Approximate values from a learned model for known or invented materials:

[ML-r2SCAN meta-GGA] Mo3Rh2 (space group C2/m): bulk resistivity at room temperature = 25 μΩ·cm
[ML-r2SCAN meta-GGA] GaIr5P (space group P4/mmm): bulk resistivity at room temperature = 28 μΩ·cm
[ML-r2SCAN meta-GGA] VRhSi2 (space group Cmcm): bulk resistivity at room temperature = 49 μΩ·cm
[ML-r2SCAN meta-GGA] YCu2In (space group Fm-3m): bulk resistivity at room temperature = 17 μΩ·cm
[ML-r2SCAN meta-GGA] ZrZnSi4Mg10 (space group P4/mmm): bulk resistivity at room temperature = 23 μΩ·cm
[ML-r2SCAN meta-GGA] Nb5Al2C3 (space group R-3m): bulk resistivity at room temperature = 30 μΩ·cm
[ML-r2SCAN meta-GGA] Sc2Mn3Cr (space group I41/amd): bulk resistivity at room temperature = 74 μΩ·cm
[ML-r2SCAN meta-GGA] Ba3ZnIn (space group Cmcm): bulk resistivity at room temperature = 95 μΩ·cm
[ML-DFT (PBEsol)] Ba16Zr16Mn6N31 (space group C2/m): bulk resistivity at room temperature = 140 μΩ·cm
[ML-PBEsol with spin–orbit coupling] Ag3Zn (space group Pm-3m): bulk resistivity at room temperature = 4.4 μΩ·cm
[ML-r2SCAN meta-GGA] Hf2BTe MAX phase: bulk resistivity at room temperature = 28 μΩ·cm
[ML-DFT (PBEsol)] LaCrAsS (space group P4/nmm): bulk resistivity at room temperature = 72 μΩ·cm
[ML-DFT (PBEsol)] Mg3ZnSi3Rh9 (space group P63/mmc): bulk resistivity at room temperature = 33 μΩ·cm
[ML-r2SCAN meta-GGA] Ba4Mg20Ni2Ag6Pt (space group Pm): bulk resistivity at room temperature = 36 μΩ·cm
[ML-PBEsol with spin–orbit coupling] ScCu4Sn (space group F-43m): bulk resistivity at room temperature = 30 μΩ·cm
[ML-r2SCAN meta-GGA] Sr8Sc3In6Pd6Au20 (space group Cm): bulk resistivity at room temperature = 41 μΩ·cm